| crystal | symmetry | case | theory | remark | result |
|---|---|---|---|---|---|
| vanadyl arsenate | #11 | at 300 kelvin | ML-r²SCAN | - | isotopically pure lattice thermal conductivity 6.0 W/(m·K) |
| barium rhodium germanide (Ba2RhGe) | #160 | (11-20) facet | ML-RPBE | - | RPBE Ead(CO) -1.53 eV |
| RuAl(110) [Pm-3m]/CsCl(110) [Pm-3m] stack | - | - | ML-r2SCAN+rVV10 with HSE06 band edges | this method failed a lab check | n-type SBH 2.47 eV |
| P63/mmc MoTe2(0001) on P4/mbm RbAlF4(001) | - | - | ML-r2SCAN+rVV10 with HSE06 band edges | - | valence band offset ΔEv (positive if lower in RbAlF4) 2.71 eV |